Approximate values from a learned model for known or invented materials.

Al3Ru2Ca in No. 63; ML-DFT-r2SCAN; hyperbolic bandwidth: 0.000 eV